Estimates, from a fitted model

For each compound: ML-estimated Debye temperature [K]; ML-estimated shear modulus [gigapascals]; ML-estimated bulk modulus [GPa]; ML-estimated fusion temperature [K]; ML-estimated Youngs modulus [GPa]
Ba4SrFe2Sn4: 176, 18, 34, 1300, 45.4
MgGe3: 315, 35, 60, 740, 88
FeZn4Ga3 (P4/mmm): 319, 46, 90, 800, 121
Ni7Si3 (P6_3mc): 444, 71, 200, 1400, 200
Ce0.94Dy0.06O2: 451, 80, 200, 2800, 217
EuFe2O4: 410, 50, 130, 1700, 134
GdRe4P12: 490, 100, 180, 1800, 248
B2PrRu (Pnma): 415, 80, 160, 2000, 210
BaIn9Co2: 207, 29, 58, 920, 76
GdPtB: 251, 46, 150, 1900, 122
CsAgV2: 155, 13, 28, 1000, 33.1
YC0.08Ni1.92: 313, 49, 120, 1500, 134
Fe2.044Mn0.876Ge1.02Te2: 224, 26, 43, 1100, 68
ZrBi2Pd2: 163, 22, 90, 1100, 64
V0.4Ta0.6: 257, 51, 190, 2400, 135
Pb0.1Sn0.9Se0.3Te0.7: 196, 22, 42, 1000, 58
Ba2Mg2Ni(SeO)2: 276, 36, 60, 1600, 91
Sr2CuTe0.37W0.63O6 (I4/m): 382, 57, 130, 1900, 148
Ce4Ga3: 201, 25, 49, 1200, 64
Eu2ZrGe: 196, 24, 41, 1500, 61
La3(P3Ru4)2: 364, 78, 140, 1900, 203
KLa4NiO8: 360, 52, 110, 1900, 138
KBeBi (P4/nmm): 216, 19, 28, 1000, 44.8
Si0.2Al0.82Fe0.834Pd0.146: 515, 90, 160, 1400, 229
Nb4AlNi: 381, 77, 180, 1800, 211
Ni2Se: 305, 41, 120, 1200, 109
AlSiTe3: 190, 16, 32, 950, 40.4
Ir0.84Ru0.0498La0.0102Os0.1: 393, 200, 340, 2500, 502
CoIn2Se4: 194, 17, 37, 1200, 45.2
DyMgZn2: 305, 38, 67, 1200, 96
YbSnCo: 245, 41, 80, 1300, 103
Mg0.95In0.05: 366, 19, 37, 830, 48.8